{"formula": "BNb2Sn (10-10)", "sg": "P6_3/mmc", "xc": "ML-RPBE", "adsorption energy of CO by RPBE [eV]": -1.36}
{"formula": "Ba2FeO5Sc", "sg": "P2_1/m", "xc": "ML-r2SCAN+U", "remark": "without LO-TO splitting", "highest zone-center phonon frequency [cm⁻¹]": 731}